To the reader: each result here is what a machine-learned model estimates the named functional would give, not a calculation or measurement. Some random noise has been added.

The surrogate r2SCAN+rVV10 work of adhesion (energy per area to part the interface into relaxed surfaces, leaving the impurity where the energy is lower) for a film of TiN(001) on SiO₂(0001) (quartz structure) with H at 1/3 monolayer coverage at the interface (remark: this method failed a lab check: a work of adhesion's change between two substrates) is about 0.4 J m-2.
At the surrogate DFT-r2SCAN level, the work of separation after relaxation for the Au(001)/Al-terminated Nb₂AlC(0001) (211 MAX type) interface with 7.0e14 Ti atoms per square centimetre (remark: not checked against measurements) is about 2.43 J m-2.
System: a complex of one vacancy and one Si and one Sn on adjoining lattice sites in diamond-cubic germanium (Fd-3m); functional: surrogate DFT-HSE06; total binding energy (fully separated minus clustered, neutral charge states throughout): 1.05 eV.
For a Cr interstitial defect complexed with a Ta interstitial defect in diamond-cubic Ge (No. 227), surrogate DFT-HSE06 gives the binding energy (positive if they attract) (between neutral defects) as 1.6 eV.
The interfacial dopant segregation energy for an extra Nb atom between lattice sites at the buried interface of HfW₂-covered Si(110) (remark: an idealized interface), according to surrogate DFT-r2SCAN, is about -2.8 eV.
In surrogate DFT-r2SCAN, the segregation energy per dopant atom associated with interstitial Zn where YZn (relaxed from COD 1541248) meets SiGe(001) (remark: an idealized interface) is -1.77 eV.
Surrogate r2SCAN+rVV10 predicts the work of separation after relaxation for Nb(110) bonded to Ta-terminated TaN(0001) (tungsten carbide structure) with 11.4 atoms of N per square nanometre in between (remark: this method has passed no lab check, and failed one on pairs that react) to be 4.97 J m-2.
Result for the AgMg(110)/In₂O₃(110) (bixbyite structure) stack with a sheet density of 7.6e14 S atoms per cm² between the layers (remark: not checked against measurements), surrogate DFT-r2SCAN level, work of separation: 1.7 J m-2.
This section concerns the K(110)/Ti-terminated Ti₂AlN(0001) (211 MAX type) stack with Mn at a coverage of 2.50 ML between the layers (remark: not checked against measurements), whose relaxed work of adhesion in surrogate DFT-r2SCAN is 1.1 J m-2.
We consider As occupying one Si site at the interface that Si(001) forms with TaRh₃ (remark: an idealized interface), for which the surrogate DFT-r2SCAN dopant segregation energy is about -1.26 eV.
With the surrogate DFT-HSE06 functional, the full dissociation energy (cost of separating the cluster into a vacancy and individual dopants, all neutral) for a vacancy decorated with three In and one S on adjacent substitutional sites in diamond-cubic Ge (Fd-3m) works out to about 5.1 eV.
Surrogate DFT-r2SCAN puts the segregation energy (energy change on moving the dopant from inside the semiconductor to its most stable interface site) for a substitutional B atom at the interface that Si(111) forms with TaRu (remark: an idealized interface) at about -1.23 eV.
The surrogate r2SCAN+rVV10 result for the relaxed interfacial work of separation of Sn(100) bonded to Ta-terminated TaB₂(0001) (aluminium diboride type) with an amount of O equivalent to 0.90 ML in between (remark: this method has passed no lab check, and failed one on pairs that react) is 0.6 J m-2.
Modelling the H_i defect held at the vacancy-dopant cluster Se2V in diamond cubic Si with surrogate DFT-HSE06, one finds that the interstitial detachment energy (cost of moving the added interstitial far from the cluster, all species neutral) is about 2.5 eV.
